Values estimated by a neural network for known or invented materials:

crystal	space group	system	method	remark	(0/−) charge transition level above the VBM [eV]
Fr4Cs8SO2F6	Pbam	Fe on Cs's site	ML-r2SCAN with HSE06 band edges	further charges may be stable	2.8
FrK2F3	P-3m1, #164	vanadium-on-francium substitution	ML-HSE06	further charges may be stable	6.5
La3ZnAlS7	P63	Cl on S's site	ML-HSE06	further charges may be stable	3.0
Gd2AsO5	P4/n, #85	V_As center	ML-r2SCAN with HSE06 band edges	further charges may be stable	1.8
GeMo2O8	C2/m, #12	Mo_Ge center	ML-r2SCAN+rVV10 with HSE06 band edges	further charges may be stable	3.3
SrCdCo2O5	Pnma, #62	V_O center	ML-r2SCAN with HSE06 band edges	further charges may be stable	2.2
YbAu2O2	I4_1/amd, #141	O_i center	ML-r2SCAN with HSE06 band edges	further charges may be stable	0.7
Nd3Ga2O5F5	R-3, #148	O_F center	ML-HSE06	further charges may be stable; 4f levels left out	1.3